Estimated by a model fitted to DFT

{"compound": "Cmcm Pd3S(110) on P2/c ScTaO4(110)", "method": "estimated r2SCAN+rVV10", "remark": "this method failed a lab check: work of separation", "work of separation [J m⁻²]": 0.93}